Surrogate-model predictions

When I4/mmm NbGa3 (112) on a Pm-3n Nb3Te (110) substrate is calculated with ML-r2SCAN+rVV10, the work of separation is 4.15 J/m².
We ran ML-r2SCAN+rVV10 on P4/mmm BaNb4O6 (001) on a Fm-3m SnF3 (100) substrate (remark: this method failed a lab check: work of separation) and found that its work of separation is 1.01 J/m².
We ran ML-r2SCAN+rVV10 on R-3m Ba3As2O8 (01-12) on a P4/nmm CaHCl (001) substrate and found that its work of separation is 0.45 J/m².
We ran ML-r2SCAN+rVV10 on Im-3m Na(100) on P63/mmc MoS2(0001) (remark: this method failed a lab check: work of separation) and found that its work of separation is 0.74 J/m².